Surrogate-model predictions

germanium oxide (GeO2) [P42/mnm], Mn diffusing interstitially, rutile, 1+ charge state by estimated HSE06 hybrid DFT => migration barrier 0.56 eV
carborundum (SiC) [P63mc], vacancy-assisted diffusion of substitutional Cu on Si sites, 4H, 2- charge state by ML-r2SCAN meta-GGA => migration barrier 3.15 eV
tungsten disulphide (WS2) [P63/mmc], Cr diffusing interstitially, bulk 2H, 2+ charge state by ML-estimated r2SCAN meta-GGA => migration barrier 0.99 eV
GaAs [F-43m], Cr migration by the interstitial mechanism, zinc-blende, charge +3 by ML-estimated HSE06 hybrid DFT => migration barrier 1.41 eV
cadmium(II) telluride (CdTe), Be diffusing interstitially, 2+ charge state by estimated r2SCAN meta-GGA => migration barrier 0.69 eV
hafnium orthosilicate (HfSiO4) [I41/amd], Mn diffusing interstitially, zircon-type, 4+ charge state by ML-r2SCAN meta-GGA => migration barrier 0.79 eV
yttrium oxide fluoride (YOF) [R-3m], Sn diffusing interstitially, rhombohedral, 4+ charge state by ML-HSE06 hybrid DFT => migration barrier 2.22 eV
hafnium dioxide (HfO2) [Pca21], vacancy-assisted diffusion of substitutional Te on O sites, polar orthorhombic, neutral charge state by ML-r2SCAN meta-GGA => migration barrier 3.19 eV
AlN [P63mc], Be migration by the interstitial mechanism, wurtzite, charge 0 by ML-estimated r2SCAN meta-GGA => migration barrier 1.3 eV
gallium(III) nitride (GaN), vacancy-assisted diffusion of substitutional Cu on Ga sites, 5- charge state by ML-estimated r2SCAN meta-GGA => migration barrier 1.98 eV
strontium titanium oxide (SrTiO3) [I4/mcm], W diffusing interstitially, tetragonal, 4+ charge state by ML-HSE06 hybrid DFT => migration barrier 2.82 eV
tantalum mononitride (TaN) [P-6m2], vacancy-assisted diffusion of substitutional Be on Ta sites, WC-type by ML-r2SCAN meta-GGA => migration barrier 3.05 eV
lanthanum(III) oxide (La2O3) [P-3m1], Y diffusing interstitially, hexagonal, 3+ charge state by surrogate HSE06 hybrid DFT => migration barrier 1.53 eV
gallium(III) phosphide (GaP), Si diffusing interstitially, 2+ charge state by estimated r2SCAN meta-GGA => migration barrier 1.16 eV
ordered Hf0.5Zr0.5O2 [Pc], N diffusing interstitially, ordered ferroelectric, 1- charge state by ML-estimated HSE06 hybrid DFT => migration barrier 1.04 eV
molybdenum(IV) sulfide (MoS2) [P63/mmc], Ta diffusing interstitially, bulk 2H, 3+ charge state by ML-estimated HSE06 hybrid DFT => migration barrier 1.59 eV
zinc(II) oxide (ZnO), vacancy-assisted diffusion of substitutional As on Zn sites, 1+ charge state by surrogate r2SCAN meta-GGA => migration barrier 2.08 eV
titania (TiO2) [P42/mnm], Br diffusing interstitially, rutile, 3+ charge state by ML-estimated r2SCAN meta-GGA => migration barrier 1.26 eV
elemental silicon (Si), Co diffusing interstitially, 2+ charge state by ML-r2SCAN meta-GGA => migration barrier 0.64 eV
Pt [Fm-3m], Re migration by the vacancy mechanism, fcc, on Pt's site, paired with a vacancy of Pt by estimated r2SCAN meta-GGA => migration barrier 1.63 eV
ZnTe [F-43m], Mn migration by the vacancy mechanism, zinc-blende, on Zn's site, paired with a vacancy of Zn, charge -1 by ML-predicted r2SCAN meta-GGA => migration barrier 1.28 eV
CoSi2 [Fm-3m], Br migration by the vacancy mechanism, fluorite-type, on Si's site, paired with a vacancy of Si by ML-predicted r2SCAN meta-GGA => migration barrier 1.65 eV
carbon (C) [Fd-3m], B diffusing interstitially, diamond-cubic, neutral charge state by surrogate r2SCAN meta-GGA => migration barrier 1.2 eV
lithium metatantalate (LiTaO3) [R3c], Na diffusing interstitially, rhombohedral, 1+ charge state by estimated HSE06 hybrid DFT => migration barrier 1.63 eV
lanthanum aluminum oxide (LaAlO3) [R-3c], Mn diffusing interstitially, rhombohedral, neutral charge state by ML-estimated r2SCAN meta-GGA => migration barrier 1.25 eV
zirconium oxide (ZrO2) [P42/nmc], vacancy-assisted diffusion of substitutional Ca on Zr sites, tetragonal, 6- charge state by ML-r2SCAN meta-GGA => migration barrier 3.03 eV
ordered Si0.5Ge0.5 [F-43m], Re diffusing interstitially, ordered zinc-blende, neutral charge state by surrogate r2SCAN meta-GGA => migration barrier 1.25 eV
zirconium mononitride (ZrN) [Fm-3m], vacancy-assisted diffusion of substitutional S on N sites, rock-salt by estimated r2SCAN meta-GGA => migration barrier 3.8 eV
magnesia (MgO), vacancy-assisted diffusion of substitutional Cl on O sites, 1+ charge state by estimated r2SCAN meta-GGA => migration barrier 4.78 eV
Y2O3 [Ia-3], Ni migration by the interstitial mechanism, bixbyite, charge +1 by ML-estimated HSE06 hybrid DFT => migration barrier 0.86 eV
yttrium trifluoride (YF3) [Pnma], Pd diffusing interstitially, orthorhombic, 2+ charge state by ML-r2SCAN meta-GGA => migration barrier 1.85 eV
Y3Al5O12 [Ia-3d], C migration by the interstitial mechanism, garnet, charge -2 by ML-predicted r2SCAN meta-GGA => migration barrier 1.33 eV